Surrogate-model predictions

We ran ML-estimated r2SCAN+rVV10 on 4H SiC(0001)B on R-3m Ba3Nb2O8(0001) and found that its work of separation W$_{sep}$ is 1.82 J m-2. When ScRh$_3$(100) [Pm$\bar{3}$m]/Nb$_3$Te(111) [Pm$\bar{3}$n] is calculated with ML-estimated r2SCAN+rVV10, the work of separation W$_{sep}$ is 4.86 J m-2. We ran ML-estimated r2SCAN+rVV10 on TaSb$_2$(001) [C2/m]/KLaO$_2$(10$\bar{1}$4) [R$\bar{3}$m] (remark: this method failed a lab check: work of separation) and found that its work of separation W$_{sep}$ is 1.1 J m-2. We ran ML-estimated r2SCAN+rVV10 on TaO$_2$(100) [P4$_2$/mnm]/NbN(10$\bar{1}$0) [P$\bar{6}$m2] and found that its work of separation W$_{sep}$ is 2.25 J m-2. We ran ML-estimated r2SCAN+rVV10 on Ti$_5$Al$_2$C$_3$(0001) [R$\bar{3}$m]/Al$_2$O$_3$(01$\bar{1}$2) [R$\bar{3}$c] (remark: this method failed a lab check: work of separation) and found that its work of separation W$_{sep}$ is 2.51 J m-2. We ran ML-estimated r2SCAN+rVV10 on TiN(100) [Fm$\bar{3}$m]/Ti$_3$Al(0001) [P6$_3$/mmc] and found that its work of separation W$_{sep}$ is 2.56 J m-2. We ran ML-estimated r2SCAN+rVV10 on Co$_2$MnSi(111) [Fm$\bar{3}$m]/W$_2$C(101) [Pbcn] and found that its work of separation W$_{sep}$ is 4.96 J m-2. When Cu$_2$SiS$_3$(010) [Cc]/Mg$_2$Si(110) [Fm$\bar{3}$m] is calculated with ML-estimated r2SCAN+rVV10, the work of separation W$_{sep}$ is 0.95 J m-2. When NbAs(101) [I4$_1$md]/Hf$_3$Ge$_2$(111) [P4/mbm] is calculated with ML-estimated r2SCAN+rVV10, the work of separation W$_{sep}$ is 3.44 J m-2. We ran ML-estimated r2SCAN+rVV10 on YbIn(110) [Pm$\bar{3}$m]/PtSn$_2$(110) [Fm$\bar{3}$m] and found that its work of separation W$_{sep}$ is 1.89 J m-2. We ran ML-estimated r2SCAN+rVV10 on Im-3m W(111) on Cmcm CaAg(001) and found that its work of separation W$_{sep}$ is 2.39 J m-2. We ran ML-estimated r2SCAN+rVV10 on TaRuSb(110) [F$\bar{4}$3m]/CaBr$_2$(110) [Pnnm] and found that its work of separation W$_{sep}$ is 0.76 J m-2. We ran ML-estimated r2SCAN+rVV10 on Fm-3m Pt(111) on R-3m BaNiF6(11-20) (remark: this method failed a lab check: work of separation) and found that its work of separation W$_{sep}$ is 1.02 J m-2. When W(111) [Im$\bar{3}$m]/Co$_2$FeSi(111) [Fm$\bar{3}$m] is calculated with ML-estimated r2SCAN+rVV10, the work of separation W$_{sep}$ is 6.4 J m-2. When I4/mmm Pt2Si(101) on Pnma BaCO3(100) is calculated with ML-estimated r2SCAN+rVV10 (remark: this method failed a lab check: work of separation), the work of separation W$_{sep}$ is 0.61 J m-2. We ran ML-estimated r2SCAN+rVV10 on HoTl(110) [Pm$\bar{3}$m]/GaN(10$\bar{1}$0) [P6$_3$mc] (remark: this method failed a lab check: work of separation) and found that its work of separation W$_{sep}$ is 2.42 J m-2. We ran ML-estimated r2SCAN+rVV10 on Pt(111) [Fm$\bar{3}$m]/InGaAs$_2$(001) [P$\bar{4}$m2] [zincblende (100)] (remark: this method failed a lab check: work of separation) and found that its work of separation W$_{sep}$ is 2.43 J m-2. We ran ML-estimated r2SCAN+rVV10 on TaP(001) [I4$_1$md]/NbAu$_2$(11$\bar{2}$0) [P6/mmm] and found that its work of separation W$_{sep}$ is 4.58 J m-2. We ran ML-estimated r2SCAN+rVV10 on Er(0001) [P6$_3$/mmc]/Pt$_2$Si(101) [I4/mmm] and found that its work of separation W$_{sep}$ is 3.99 J m-2. When Na(111) [Im$\bar{3}$m]/Cs$_2$P$_3$(001) [Fmmm] is calculated with ML-estimated r2SCAN+rVV10 (remark: this method failed a lab check: work of separation), the work of separation W$_{sep}$ is 0.28 J m-2. We ran ML-estimated r2SCAN+rVV10 on Hf(0001) [P6$_3$/mmc]/CdTe(111)B [F$\bar{4}$3m] (remark: this method failed a lab check: work of separation) and found that its work of separation W$_{sep}$ is 2.22 J m-2. When Al(001) on AlN(11−20) (wurtzite structure) is calculated with ML-estimated r2SCAN+rVV10 (remark: this method failed its lab check), the work of separation W$_{sep}$ is 1.98 J m-2. We ran ML-estimated r2SCAN+rVV10 on CuAl$_2$(211) [I4/mcm]/Pd$_4$Se(001) [P$\bar{4}$2$_1$c] and found that its work of separation W$_{sep}$ is 4.22 J m-2. When Zr$_2$Si(101) [I4/mcm]/SrMg$_2$As$_2$(10$\bar{1}$1) [P$\bar{3}$m1] is calculated with ML-estimated r2SCAN+rVV10 (remark: this method failed a lab check: work of separation), the work of separation W$_{sep}$ is 1.54 J m-2. We ran ML-estimated r2SCAN+rVV10 on Ir$_2$Si(010) [Pnma]/MgB$_2$(0001) [P6/mmm] and found that its work of separation W$_{sep}$ is 4.39 J m-2. When P6/mmm VB2(10-12) on Fm-3m Co(111) is calculated with ML-estimated r2SCAN+rVV10, the work of separation W$_{sep}$ is 4.22 J m-2. When CsS(010) [Immm]/Na$_2$S(111) [Fm$\bar{3}$m] is calculated with ML-estimated r2SCAN+rVV10, the work of separation W$_{sep}$ is 0.2 J m-2. When Mg$_3$NF$_3$(100) [Pm$\bar{3}$m]/MnTe(10$\bar{1}$0) [P6$_3$/mmc] is calculated with ML-estimated r2SCAN+rVV10, the work of separation W$_{sep}$ is 0.37 J m-2. We ran ML-estimated r2SCAN+rVV10 on P4/mmm CoPt(001) on I41/amd TiO2(112) (remark: this method failed a lab check: work of separation) and found that its work of separation W$_{sep}$ is 1.8 J m-2. We ran ML-estimated r2SCAN+rVV10 on Ni$_2$In$_3$(01$\bar{1}$1) [P$\bar{3}$m1]/Li(110) [Im$\bar{3}$m] and found that its work of separation W$_{sep}$ is 1.87 J m-2. We ran ML-estimated r2SCAN+rVV10 on Lu(0001) [P6$_3$/mmc]/Zn(0001) [P6$_3$/mmc] and found that its work of separation W$_{sep}$ is 2.63 J m-2. When P6222 NbSi2(10-10) on Pn-3m SiC2N4(110) is calculated with ML-estimated r2SCAN+rVV10 (remark: this method failed a lab check: work of separation), the work of separation W$_{sep}$ is 0.87 J m-2.